Values estimated by a neural network for materials that may not exist.

Calculations on Na2Be(SeO3)2 in C2/m with ML-DFT-r2SCAN yield a valence-band hole effective mass of 4 m_0.
With ML-r²SCAN+rVV10, we obtain for Li2S4SiSr in I-42m, no. 121 a valence-band hole effective mass of 0.9 m_0.
With ML-r²SCAN+rVV10, we obtain for Li3GdAt6 in C2 a valence-band hole effective mass of 1.2 m_0.
Calculations on YScI6 in C2 with ML-r²SCAN+rVV10 yield a valence-band hole effective mass of 1.0 m_0.
Calculations on AlCs2H6K in Fm-3m, no. 225 with ML-DFT-r2SCAN yield a valence-band hole effective mass of 1.4 m_0.
With ML-DFT-r2SCAN, we obtain for BiFe3S6 in P2_1/m, no. 11 a valence-band hole effective mass of 1.8 m_0.
Calculations on BeF6Hf in P4/m, no. 83 with ML-DFT-r2SCAN yield a valence-band hole effective mass of 6 m_0.
Calculations on InSe3YZn in Cmcm, no. 63 with ML-r²SCAN+rVV10 yield a valence-band hole effective mass of 0.6 m_0.
With ML-r²SCAN+rVV10, we obtain for P3ScSr3 in P2_1/c, no. 14 a valence-band hole effective mass of 3.2 m_0.
With ML-r²SCAN+rVV10, we obtain for Li7SbS2 in Imm2 a valence-band hole effective mass of 0.6 m_0.
Calculations on Al4Mn3O12Y in Im-3, no. 204 with ML-r²SCAN+U yield a valence-band hole effective mass of 4 m_0.
With ML-DFT-r2SCAN, we obtain for Na2OsF7 in P21/c a valence-band hole effective mass of 30 m_0.